Calculated results with some random noise added

rhombohedral LaAlO3, As interstitial carrying total charge -1
functional: approximate HSE06
remark: r2SCAN's barrier changed by -0.35 eV from the smaller supercell to the larger, so it may not be converged in the cell's size
migration barrier (in all three dimensions): 0.74 eV

4H-SiC (P63mc), nearest-neighbor pair of a carbon atom at an interstitial site and a boron atom occupying a silicon site
functional: approximate HSE06
fixed-charge binding energy for B_Si(-1) + C_i(0) → B_Si–C_i(-1): 1.94 eV

HfZrO4 (Pc), Al on Zr's site next to interstitial H, an ordered alloy
functional: approximate HSE06
binding energy for all-neutral constituents: 5.36 eV

corundum (Al2O3), Ga_Al-V_Al complex
functional: approximate HSE06
remark: Ga_Al–v_Al can rearrange into a lower defect; v_Al can rearrange into a lower defect
binding energy (attraction positive) for Ga_Al(0) + v_Al(0) → Ga_Al–v_Al(0): 0.18 eV

baddeleyite (ZrO2), C on O's site next to Si on Zr's site
functional: approximate HSE06
charge-conserving binding energy for C_O(+2) + Si_Zr(0) → C_O–Si_Zr(+2): 3.05 eV

rutile TiO2, complex of substitutional Nb on the Ti sublattice and a vacancy on the O site
functional: approximate HSE06
remark: sensitive to the host's soft mode
binding energy in the neutral charge state: -0.1 eV

baddeleyite-type HfO2, Ca on Hf's site next to N on O's site
functional: approximate HSE06
thermodynamic charge transition level (-2/-3) from the valence band: 2.3 eV

diamond, Al_C-P_C pair
functional: approximate HSE06
binding energy (positive if they attract) (Al_C(-1) + P_C(+1) → Al_C–P_C(0)): -0.98 eV

tetragonal SrTiO3, first-neighbour pair formed by the F_O substitutional defect and the Al-on-Ti substitution
functional: approximate HSE06
remark: sensitive to the host's soft mode; the perfect host can distort, which the reference lacks
fixed-charge binding energy (q = +1): -0.02 eV

α-quartz SiO2, C_O-Zr_Si complex
functional: approximate HSE06
remark: C_O–Zr_Si(-1) has rearranged away from the named sites; C_O–Zr_Si(-2) has rearranged away from the named sites
energy of the -1/-2 transition above the valence band top: 4.59 eV

bixbyite Y2O3, extra, interstitial oxygen atom next to an oxygen atom at an interstitial site
functional: approximate HSE06
remark: O_i–O_i(-4) is lower with its parts further apart
-2/-4 thermodynamic level (from VBM): 3.16 eV

diamond-cubic Ge, C_Ge-F_i pair
functional: approximate HSE06
transition level for +1/-1 relative to the VBM: 0.28 eV

ZnTe (F-43m), +2 state of the interstitial Sn atom, zinc-blende
functional: approximate r2SCAN
activation energy for migration (in all three dimensions): 1.08 eV

Si3N4 (P63/m), interstitially diffusing B carrying total charge -1, β-phase
functional: approximate r2SCAN
energy barrier for diffusion (excluding formation) (along [0 0 1]): 0.88 eV

β-Ga2O3, complex of substitutional Fe on the Ga sublattice and a Si atom occupying a Ga site
functional: approximate HSE06
binding energy with the Fermi level at mid-gap: -0.09 eV

α-GaN, S-on-N substitution and the Si-on-Ga substitution on neighbouring sites
functional: approximate HSE06
energy gain upon S_N(+1) + Si_Ga(+1) → S_N–Si_Ga(+2): -0.21 eV